Surrogate-model predictions

Task: estimate the ML-r2SCAN+rVV10 result for trigonal AgScSe2(10-10) grown on rhombohedral NaErS2(0001).
Answer: ideal work of separation (W_sep) 0.47 J m-2

Task: estimate the ML-r2SCAN+rVV10 result for hexagonal TaS2(0001) grown on tetragonal Dy2O2Te(101) (remark: this method failed a lab check: work of separation).
Answer: ideal work of separation (W_sep) 0.75 J m-2

Q: What does ML-r2SCAN+rVV10 give for cubic Mo3Si(110) grown on cubic ZrRh3(110)?
A: The ideal work of separation (W_sep) is 5.65 J m-2.

Q: What does ML-r2SCAN+rVV10 give for rhombohedral PdCoO2(01-12) grown on cubic CdS(100) (remark: this method failed a lab check: work of separation)?
A: The ideal work of separation (W_sep) is 1.27 J m-2.

Task: estimate the ML-r2SCAN+rVV10 result for hexagonal Zr5Al3C(0001) grown on hexagonal Be(0001).
Answer: ideal work of separation (W_sep) 3.17 J m-2

Q: What does ML-r2SCAN+rVV10 give for orthorhombic KAs(001) grown on rock-salt CdO(100)?
A: The ideal work of separation (W_sep) is 0.52 J m-2.

Q: What does ML-r2SCAN+rVV10 give for tetragonal NbP(001) grown on fcc Pd(111)?
A: The ideal work of separation (W_sep) is 5.08 J m-2.

Task: estimate the ML-r2SCAN+rVV10 result for cubic ZrMo2(110) grown on orthorhombic MgSiN2(010) (remark: this method failed a lab check: work of separation).
Answer: ideal work of separation (W_sep) 2.59 J m-2